| crystal | functional | remark | electron barrier from the first layer into the second [eV] |
|---|---|---|---|
| In0.25Al0.75As0.3125Sb0.6875/Al0.125Ga0.875As0.25Sb0.75 on GaSb(001) | ML-HSE06 with spin–orbit coupling | this method failed a lab check | -0.55 |
| AlN/MgZnO (Mg content 18.75%), coherently strained to (0001)-oriented ZnO | ML-HSE06 with spin–orbit coupling | this method failed a lab check | -1.37 |
| Hg0.25Cd0.75S0.8125Se0.1875/InP on InP(001) | ML-HSE06 with spin–orbit coupling | this method failed a lab check | 0.48 |
| In0.4375Al0.5625As0.375P0.625/InAs, coherently strained to (001)-oriented InP | ML-HSE06 with spin–orbit coupling | this method failed a lab check | -0.87 |
| AlSb/Al0.25Ga0.75N on GaN(0001) | ML-HSE06 with spin–orbit coupling | this method failed a lab check | 0.34 |
| SiGe (Ge content 90.625%)/SiGe (Ge content 37.5%), coherently strained to (001)-oriented InP | ML-HSE06 with spin–orbit coupling | this method failed a lab check | -0.24 |
| SiGe (Ge content 93.75%)/SiGe (Ge content 37.5%), coherently strained to (001)-oriented Ge | ML-HSE06 with spin–orbit coupling | this method failed a lab check | -0.48 |
| AlAs/GaAsP (P content 68.75%), coherently strained to (001)-oriented Al0.25Ga0.75As | ML-HSE06 with spin–orbit coupling | this method failed a lab check | 0.08 |
| In0.0625Al0.9375As0.1875Sb0.8125/InAsP (P content 50%), coherently strained to (001)-oriented AlP0.25Sb0.75 | ML-HSE06 with spin–orbit coupling | this method failed a lab check | -0.99 |
| Al0.1875Ga0.8125N/In0.3125Al0.4375Ga0.25N on GaN(10−10) | ML-HSE06 with spin–orbit coupling | this method failed a lab check | -0.55 |
| In0.3125Ga0.6875As0.875P0.125/In0.9375Ga0.0625As0.8125P0.1875, coherently strained to (001)-oriented GaAs | ML-HSE06 with spin–orbit coupling | this method failed a lab check | -0.29 |
| GeSn (Sn content 12.5%)/SiGe (Ge content 71.875%), coherently strained to (001)-oriented Si | ML-HSE06 with spin–orbit coupling | this method failed a lab check | 0.01 |
| InAlAs (In content 50%)/InGaP (In content 93.75%), coherently strained to (001)-oriented InP | ML-HSE06 with spin–orbit coupling | this method failed a lab check | -0.23 |
| Ge/Al0.25Ga0.75As0.9375P0.0625, coherently strained to (001)-oriented GaP | ML-HSE06 with spin–orbit coupling | this method failed a lab check | 0.11 |
| In0.1875Al0.8125As/In0.4375Ga0.5625Sb on InP(001) | ML-HSE06 with spin–orbit coupling | this method failed a lab check | -0.11 |
| ZnSTe (Te content 68.75%)/CdMgS (Cd content 31.25%), coherently strained to (110)-oriented GaAs | ML-HSE06 with spin–orbit coupling | this method failed a lab check | -0.27 |
| In0.125Al0.6875Ga0.1875Sb/Si0.9375Ge0.0625 on InP(001) | ML-HSE06 with spin–orbit coupling | this method failed a lab check | -0.81 |
| In0.1875Al0.8125As/Al0.0625Ga0.9375As on GaAs(001) | ML-HSE06 with spin–orbit coupling | this method failed a lab check | -0.12 |
| InGaAs (In content 87.5%)/AlAsSb (Sb content 93.75%), coherently strained to (110)-oriented AlSb | ML-HSE06 with spin–orbit coupling | this method failed a lab check | 1.59 |
| HgCdTe (Hg content 68.75%)/Cd0.6875Mg0.3125S0.25Te0.75, coherently strained to (001)-oriented CdTe | ML-HSE06 with spin–orbit coupling | this method failed a lab check | 0.87 |
| InAlP (In content 93.75%)/Ge, coherently strained to (001)-oriented GaAs | ML-HSE06 with spin–orbit coupling | this method failed a lab check | 0.01 |
| In0.625Al0.375As0.25P0.75/In0.3125Al0.25Ga0.4375As, coherently strained to (001)-oriented InP | ML-HSE06 with spin–orbit coupling | this method failed a lab check | -0.36 |
| CdSSe (Se content 62.5%)/InAlP (In content 87.5%), coherently strained to (110)-oriented GaAs | ML-HSE06 with spin–orbit coupling | this method failed a lab check | 0.60 |
| In0.6875Al0.3125As0.75P0.25/GaAsSb (Sb content 75%), coherently strained to (001)-oriented InP | ML-HSE06 with spin–orbit coupling | this method failed a lab check | 0.27 |